{"compound": "hexagonal V2TiN(0001) surface", "space_group": "P63/mmc", "method": "an ML model of the study of adsorption in HSE06 (starting from r2SCAN's structures)", "adsorption energy of O by HSE06 [eV]": -3.10}
{"compound": "Pd(111) on an YTaO4(010) substrate", "method": "ML-r2SCAN+rVV10 with HSE06 band edges", "electron barrier [eV]": 1.75}
{"compound": "rhombohedral La2Te3 (lanthanum sesquitelluride)", "space_group": "R-3m", "method": "ML-r2SCAN+rVV10", "shear modulus [GPa]": 11.0}
{"compound": "triclinic U2Ti5C2O18", "space_group": "P-1", "method": "ML-hybrid DFT (HSE06)", "estimated band gap [eV]": 2.41}
{"compound": "orthorhombic RbSr2AsO5", "space_group": "Immm", "method": "ML-DFT (r2SCAN)", "estimated band gap [eV]": 3.09}
{"compound": "monoclinic Sn13H10N4", "space_group": "Cc", "method": "ML-r2SCAN+rVV10", "mean electron effective mass [m_e]": 0.59}
{"compound": "monoclinic Cd2MgWO6(111) surface", "space_group": "P21/c", "method": "ML-r2SCAN+rVV10", "surface energy [J/m2]": 1.32}
{"compound": "β-AlGaO3/β-Al0.75Ga1.25O3 on β-Al0.75In0.25GaO3(010)", "method": "an ML model of a dielectric-dependent hybrid + spin-orbit coupling", "remark": "this method failed a lab check", "electron barrier from the first layer into the second [eV]": -0.31}